These calculated values have been blurred a little, so none is exact

{"compound": "4H-SiC", "space_group": "P63mc", "system": "N_C substitutional defect next to O at a site normally held by C", "method": "approximate HSE06", "E_C − ε(+1/-1) [eV]": 0.77}
{"compound": "wurtzite GaN", "space_group": "P63mc", "system": "Zn at a site normally held by Ga and the Ca_Ga substitutional defect side by side", "method": "approximate HSE06", "remark": "the host may rearrange around Ca_Ga–Zn_Ga(+1)", "binding energy (attraction positive) for Ca_Ga(+1) + Zn_Ga(0) → Ca_Ga–Zn_Ga(+1) [eV]": 1.09}
{"compound": "α-Al2O3", "system": "nearest-neighbor pair of substitutional zinc on the aluminum sublattice and a N_O substitution", "method": "approximate HSE06", "remark": "N_O–Zn_Al(+4) may not be converged", "energy lowering upon pairing, N_O(+3) + Zn_Al(+1) → N_O–Zn_Al(+4) [eV]": 1.48}
{"compound": "SiGe", "space_group": "F-43m", "system": "Fe interstitial in the +1 charge state, ordered zinc-blende, unpaired electrons: 3", "method": "approximate r2SCAN", "remark": "The search reached its limit of time before it had tried every likely hop, so a lower path is likelier than usual", "migration energy (in all three dimensions) [eV]": 0.58}
{"compound": "crystalline InGaZnO4, with Ga and Zn ordered in rows", "system": "interstitial Li in the +1 charge state", "method": "approximate r2SCAN", "kinetic barrier to long-range diffusion (along [0 1 0]) [eV]": 0.14}
{"compound": "monoclinic ZrO2", "system": "nearest-neighbour configuration of a single Ti atom replacing Zr and C substituting for O", "method": "approximate HSE06", "remark": "the host may rearrange around C_O–Ti_Zr(+6); C_O–Ti_Zr(+6) may not be converged; C_O(+6) may not be converged; the host may rearrange around Ti_Zr(+2)", "binding energy (Fermi level at the host's own trapped hole's level) [eV]": 0.24}
{"compound": "α-quartz SiO2", "system": "nearest-neighbor pair of B on the Si site and As at a Si site", "method": "approximate HSE06", "reaction energy gain for As_Si(+1) + B_Si(0) → As_Si–B_Si(+1) [eV]": 0.29}
{"compound": "wurtzite ZnO", "system": "Li on the Zn sublattice next to Na substituting for Zn", "method": "approximate HSE06", "-1/-2 level relative to the VBM [eV]": 0.67}
{"compound": "2H-WS2", "space_group": "P63/mmc", "system": "Cl on S's site next to Mo on W's site", "method": "approximate HSE06", "+1/0 level, VBM-referenced [eV]": 1.17}
{"compound": "cubic BAs", "space_group": "F-43m", "system": "arsenic on the boron site next to the boron vacancy", "method": "approximate HSE06", "binding energy of the complex formed via As_B(+2) + v_B(-1) → As_B–v_B(+1) [eV]": 1.67}
{"compound": "wurtzite AlN", "space_group": "P63mc", "system": "Ge on Al's site next to a vacancy of N", "method": "approximate HSE06", "position of the 0/-2 level above the VBM [eV]": 4.7}
{"compound": "beta-Ga2O3", "space_group": "C2/m", "system": "nearest-neighbour configuration of the Zr_Ga substitutional defect and an interstitial O atom", "method": "approximate HSE06", "transition level above valence band (+2/+1) [eV]": 0.71}
{"compound": "diamond cubic Si", "space_group": "Fd-3m", "system": "phosphorus on the silicon site next to sulfur in place of one silicon atom", "method": "approximate HSE06", "+1/0 ionization level above the VBM [eV]": 0.82}
{"compound": "monoclinic HfO2", "system": "nearest-neighbor pair of Zr substituting for Hf and Ti replacing a Hf atom", "method": "approximate HSE06", "E_B (neutral) [eV]": 0.12}
{"compound": "germanium", "system": "single C atom replacing Ge as a nearest neighbour of the Sn-on-Ge substitution", "method": "approximate HSE06", "binding energy when E_F lies at mid-gap [eV]": 0.49}
{"compound": "zinc-blende GaSb", "system": "gallium at an antimony site next to substitutional tellurium on the antimony sublattice", "method": "approximate HSE06", "remark": "Ga_Sb(0) may not be converged", "neutral binding energy [eV]": 0.5}